Machine-learning estimates for real and hypothetical materials (not calculations):

ML-r2SCAN+U on a learned potential's paths run on Ca3V2O7 (I4/mmm), migration of the oxygen vacancy, ion charge: -2, path: the easiest finished: activation energy for migration = 0.56 eV
ML-r2SCAN on a learned potential's paths run on Cu2GeS3 (Cmc2_1), migration of the copper vacancy, ion charge: 1, path: the easiest finished: activation energy for migration = 0.78 eV
ML-r2SCAN on a learned potential's paths run on B3 MgS, diffusion of interstitial magnesium, ion charge: 2, path: the easiest finished: activation energy for migration = 1.04 eV
ML-r2SCAN on a learned potential's paths run on BaThO3 (Pm-3m), O migration by the vacancy mechanism, charge: -2, path: the easiest finished: activation energy for migration = 0.42 eV
ML-HSE06 on a learned potential's paths run on ScInAl2O6 (P2/m), Al migration by the vacancy mechanism, charge: 2, path: the easiest finished: activation energy for migration = 1.93 eV
ML-r2SCAN+rVV10 on a learned potential's paths run on CdGaAlTe4 (I-4), Ga migration by the vacancy mechanism, charge: 2, path: the easiest finished: activation energy for migration = 1.27 eV
ML-r2SCAN on a learned potential's paths run on NiIrGa (C2/m), Ni migration by the vacancy mechanism, path: the easiest finished: activation energy for migration = 1.58 eV
ML-r2SCAN on a learned potential's paths run on KFeO2 (R3), O migration by the interstitial mechanism, charge: -2, path: the easiest finished: activation energy for migration = 1.00 eV
ML-r2SCAN+U on a learned potential's paths run on Ca3LaMn2W2O12 (P1), Ca migration by the vacancy mechanism, charge: 2, path: the easiest finished: activation energy for migration = 2.08 eV
ML-r2SCAN on a learned potential's paths run on SrPt4P6 (C2/c), migration of the phosphorus vacancy, path: the easiest finished: activation energy for migration = 1.84 eV
ML-HSE06 on a learned potential's paths run on Rb2Sc2In2O7 (P-31m), migration of the oxygen vacancy, ion charge: -2, path: the easiest finished: activation energy for migration = 0.77 eV
ML-r2SCAN+rVV10 on a learned potential's paths run on MgIn3SnP5 (P1), Mg migration by the vacancy mechanism, charge: 2, path: the easiest finished: activation energy for migration = 1.80 eV